Machine-learning estimates, not calculations

Q: What does surrogate r2SCAN+rVV10 give for Cu(110) on a trigonal SiO<sub>2</sub>(10-10) substrate (remark: this method failed a lab check: work of separation)?
A: The work of separation is 2.15 J/m².

Task: estimate the surrogate r2SCAN+rVV10 result for Nb(100) on a Si(110) substrate (remark: this method failed a lab check: work of separation).
Answer: work of separation 4.23 J/m²

Task: estimate the surrogate r2SCAN+rVV10 result for P6/mmm NbB2(10-11) on Pm-3m HfRu(100).
Answer: work of separation 4.07 J/m²

Task: estimate the surrogate r2SCAN+rVV10 result for Zn(0001) on a K<sub>2</sub>PtS<sub>2</sub>(011) substrate (remark: this method failed a lab check: work of separation).
Answer: work of separation 0.57 J/m²

Task: estimate the surrogate r2SCAN+rVV10 result for HfSi(210) on a LaCu<sub>2</sub>(0001) substrate.
Answer: work of separation 2.65 J/m²

Q: What does surrogate r2SCAN+rVV10 give for NiSi(111) on a cubic La(110) substrate?
A: The work of separation is 2.92 J/m².

Q: What does surrogate r2SCAN+rVV10 give for Be(0001) on top of TiAl-terminated Ti<sub>3</sub>AlC(001) (remark: this method has passed no lab check, and failed one on pairs that react)?
A: The work of separation is 2.84 J/m².

Task: estimate the surrogate r2SCAN+rVV10 result for cubic CdS(110) on a Rb<sub>2</sub>Te(110) substrate.
Answer: work of separation 0.58 J/m²

Q: What does surrogate r2SCAN+rVV10 give for P63/mmc MnBi(10-10) on Pm-3m Sr3SnO(110)?
A: The work of separation is 0.9 J/m².

Q: What does surrogate r2SCAN+rVV10 give for R3m NiS(11-20) on I4/mmm Ba2SnO4(001) (remark: this method failed a lab check: work of separation)?
A: The work of separation is 0.57 J/m².

Task: estimate the surrogate r2SCAN+rVV10 result for Im-3m Cr(111) on Pm-3m TiRe(111).
Answer: work of separation 6.52 J/m²

Task: estimate the surrogate r2SCAN+rVV10 result for Ni<sub>3</sub>Se<sub>2</sub>(10-11) on a PtSb(10-11) substrate.
Answer: work of separation 1.42 J/m²

Q: What does surrogate r2SCAN+rVV10 give for HoTe(100) on an Ag(100) substrate?
A: The work of separation is 1.35 J/m².

Q: What does surrogate r2SCAN+rVV10 give for P-3m1 Ag2F(01-11) on P21/m Ir4Si5(001)?
A: The work of separation is 2.45 J/m².

Q: What does surrogate r2SCAN+rVV10 give for Nb<sub>3</sub>Au(111) on a TaSi<sub>2</sub>(0001) substrate?
A: The work of separation is 3.95 J/m².

Q: What does surrogate r2SCAN+rVV10 give for LaRh<sub>2</sub>(100) on a tetragonal ZrO<sub>2</sub>(100) substrate (remark: this method failed a lab check: work of separation)?
A: The work of separation is 1.91 J/m².

Task: estimate the surrogate r2SCAN+rVV10 result for Ti<sub>6</sub>Ge<sub>5</sub>(110) on a VNi<sub>3</sub>(101) substrate.
Answer: work of separation 4.42 J/m²

Task: estimate the surrogate r2SCAN+rVV10 result for RhSi(110) on a Cu<sub>2</sub>HgGeS<sub>4</sub>(110) substrate (remark: this method failed a lab check: work of separation).
Answer: work of separation 1.25 J/m²

Q: What does surrogate r2SCAN+rVV10 give for P63/mcm Hf5Al3N(10-10) on Pm-3m ScPd3(100)?
A: The work of separation is 4.38 J/m².

Q: What does surrogate r2SCAN+rVV10 give for Ce(111) on Mo2N(100) (anti-anatase structure) (remark: this method has passed no lab check, and failed one on pairs that react)?
A: The work of separation is 3.21 J/m².

Task: estimate the surrogate r2SCAN+rVV10 result for BaF<sub>2</sub>(110) on a K<sub>2</sub>O(110) substrate.
Answer: work of separation 1.09 J/m²

Q: What does surrogate r2SCAN+rVV10 give for P6/mmm TaB2(10-11) on Pm-3m BaZrO3(100) (remark: this method failed a lab check: work of separation)?
A: The work of separation is 1.43 J/m².

Task: estimate the surrogate r2SCAN+rVV10 result for Pm-3m TlBr(110) on P-3m1 CaI2(0001).
Answer: work of separation 0.21 J/m²

Task: estimate the surrogate r2SCAN+rVV10 result for F-43m GaP(110) on F-43m ScPtSb(110).
Answer: work of separation 1.33 J/m²